crystal & symmetry & method & ω$_{p}$ [eV] \\
\hline
Al2 Er1 Sn2 & P$\bar{3}$m1 & ML-DFT-r2SCAN & 4.96 \\
Sc2 V3 Zr1 & Cmmm & ML-DFT-r2SCAN & 2.06 \\
Ag4 F3 Po1 & I4/mmm & ML-DFT-r2SCAN & 3.30 \\
Ba3 Ga3 Pd2 & Cmcm & ML-r2SCAN+rVV10 & 2.69 \\
B2 C1 Co1 Cr1 Tm1 & I4/mmm & ML-DFT-r2SCAN & 2.65 \\
Ir1 Nb1 Ni4 & F$\bar{4}$3m & ML-DFT-r2SCAN & 3.00 \\
Ga4 Ni3 Rh2 Zn3 Zr4 & P4mm & ML-DFT-r2SCAN & 3.05 \\
Ba2Cu2RhO6 & R-3m & ML-DFT-r2SCAN & 1.05 \\